Estimates from a network trained on simulations for real and hypothetical materials:

ML-r2SCAN+U run on AgNiTaO4 (001) surface (No. 62) finished: surface energy = 0.99 J/m2
ML-r²SCAN run on C impurity in Al at T = 500 K finished: Gibbs energy of GB segregation = -0.49 eV
ML-r2SCAN+rVV10 run on 1L BiOCl on a ZrSiTe electrode finished: unrelaxed work of separation W_sep = 0.20 J/m2
ML-r²SCAN run on La5Si3/AlN(000-1) interface finished: interfacial energy = 1.44 J/m2
ML-r²SCAN run on Ba2Sr3Si4Au6 (C2/m) finished: incompressibility = 58 GPa
ML-r²SCAN run on NbNi (P4/nmm), (110) surface finished: surface energy = 2.24 J/m2
ML-r2SCAN with HSE06 band edges run on BaSr3F8 (No. 221), oxygen atom occupying a fluorine lattice site (OF) (remark: further charges may be stable) finished: (+/0) defect level above the top of the valence band = 1.71 eV
ML-r²SCAN run on Ag6ScNb3C6O24 (P1), (01-2) surface finished: surface energy = 0.51 J/m2
an ML model of the study of a defect (r2SCAN+rVV10, against HSE06's band edges, with one trapped carrier's self-interaction removed) run on Al4Sb2Te2Se (No. 9), vanadium atom occupying an aluminum lattice site (remark: further charges may be stable) finished: defect formation energy for a midgap Fermi level, minimized over the allowed atomic chemical potentials = 1.39 eV
ML-PBEsol run on RbNbO2 (Pma2), (013) surface finished: surface energy = 0.72 J/m2
ML-r²SCAN run on amorphous In72Si14Zr14 oxide (remark: a learned potential made the glass) finished: dielectric constant κ (static) = 15.5
ML-r²SCAN run on Mn4AlFe8Mo3C4 (No. 75) finished: incompressibility = 179 GPa
ML-HSE06 run on amorphous Al0.81Si0.19O1.595 (remark: a learned potential made the glass) finished: predicted E_g (with band tails) = 5.39 eV
ML-r²SCAN run on AlAsO2 (No. 15) finished: incompressibility = 155 GPa
ML-r²SCAN run on Zn2Ni4PdS2 (Pnma), (210) surface finished: vacuum work function = 4.72 eV
ML-r²SCAN run on HfTi4C4N (No. 166) finished: incompressibility = 268 GPa
ML-HSE06 + spin-orbit coupling run on GaAs0.5P0.375Sb0.125/Al0.5625Ga0.4375As0.75P0.25 on GaAs(110) (remark: this method failed a lab check) finished: VBO (GaAs0.5P0.375Sb0.125 − Al0.5625Ga0.4375As0.75P0.25) = 0.44 eV
ML-HSE06+D3 run on Cs2PbS3 (No. 2) finished: formation energy per atom = -0.88 eV atom⁻¹
ML-r²SCAN run on ZnScO2 (No. 187) finished: incompressibility = 133 GPa
ML-r2SCAN+rVV10 run on RuOCl2 bilayer (remark: this method failed a lab check) finished: interlayer separation energy = 0.270 J/m2
ML-r2SCAN with HSE06 band edges run on Ir/3C-SiC(110) interface (remark: this method failed a lab check) finished: Schottky barrier to the conduction band = 0.85 eV
ML-r²SCAN run on MgCo2RhC (103) surface (No. 123) finished: vacuum work function = 4.33 eV
ML-PBEsol run on Lu2ScAlO6 (No. 55) finished: incompressibility = 181 GPa
ML-r²SCAN run on Ca2Pd9Bi (No. 2) finished: shear modulus of elasticity = 35.4 GPa
ML-HSE06 run on Y3Ga3H4Br2O10 (Pna21) finished: predicted E_g = 4.91 eV
ML-r2SCAN, quasi-harmonic to first order run on InNiBS5O6 (No. 167) finished: mean linear thermal expansion coefficient at 300 K from r2SCAN = 11.7 ppm/K
an ML model of a dielectric-dependent hybrid + spin-orbit coupling run on NaTaxSb1−xO3 (x = 0.75)/KTaxSb1−xO3 (x = 0.75), coherently strained to (001)-oriented LaGaO3 (remark: this method failed a lab check) finished: CBO (KTa0.75Sb0.25O3 − NaTa0.75Sb0.25O3) = -0.44 eV
ML-r²SCAN run on CdZn2(AlO3)2 (No. 2) finished: conduction-band effective mass = 0.36 m₀
ML-r²SCAN run on SrAc3Y2ScHfO12 (001) surface (No. 1) finished: surface energy = 1.19 J/m2
ML-r²SCAN run on YRh2In (103) surface (No. 123) finished: vacuum work function = 3.78 eV
an ML model of a learned potential run on amorphous Si0.78La0.22O1.89 finished: mass density = 3.13 g cm⁻³
ML-r²SCAN run on ScPt4ZnSi2 (No. 123) finished: plasma frequency = 4.98 eV